Machine-learning estimates, not calculations

Calculations on a substitutional Ta impurity at the Zr site adjacent to the Li interstitial in monoclinic zirconium oxide in P21/c with estimated HSE06 yield a binding energy (positive if they attract) (Fermi level at mid-gap) of -0.09 eV.
With ML-predicted HSE06, we obtain for a substitutional In impurity at the Ga site adjacent to a substitutional Y impurity at the Ga site in wurtzite gallium(III) nitride in P63mc a binding energy (positive if they attract) (In_Ga(0) + Y_Ga(0) → In_Ga–Y_Ga(0)) of -0.05 eV.
With ML-predicted HSE06, we obtain for the Na interstitial adjacent to an O interstitial in monoclinic hafnium dioxide in P21/c (remark: shallow levels aren't counted) a transition level above valence band (+2/+1) of 0.6 eV.
With estimated r²SCAN, we obtain for vacancy-assisted diffusion of substitutional Cl on N sites in wurtzite aluminium nitride (+1 charge state) a migration barrier of 5.08 eV.
Calculations on a substitutional Al impurity at the Si site adjacent to a substitutional Ti impurity at the Si site in 3C-carborundum in F-43m with ML-HSE06 yield a binding energy (positive if they attract) (Al_Si(-1) + Ti_Si(0) → Al_Si–Ti_Si(-1)) of 0.02 eV.
Calculations on a substitutional Ag impurity at the Ga site adjacent to a substitutional S impurity at the As site in zinc-blende gallium(III) arsenide with estimated HSE06 yield a binding energy (positive if they attract) (Ag_Ga(-1) + S_As(+1) → Ag_Ga–S_As(0)) of 0.78 eV.
Calculations on a substitutional Mn impurity at the Al site adjacent to the F interstitial in corundum (aluminium oxide) with ML-estimated HSE06 yield a binding energy (positive if they attract) (between neutral defects) of 1.56 eV.
Calculations on a substitutional N impurity at the O site adjacent to a substitutional Zr impurity at the Ge site in rutile germanium oxide in P42/mnm with estimated HSE06 yield a binding energy (positive if they attract) (between neutral defects) of -0.27 eV.
Calculations on Pd on Si's site next to interstitial C in diamond cubic Si in Fd-3m with ML-predicted HSE06 yield a binding energy (positive if they attract) (Pd_Si(+1) + C_i(0) → Pd_Si–C_i(+1)) of 1.42 eV.
Calculations on a substitutional Ag impurity at the Si site adjacent to a substitutional Nb impurity at the Si site in quartz (silicon dioxide) in P3221 with surrogate HSE06 yield a binding energy (positive if they attract) (Ag_Si(-3) + Nb_Si(0) → Ag_Si–Nb_Si(-3)) of 0.61 eV.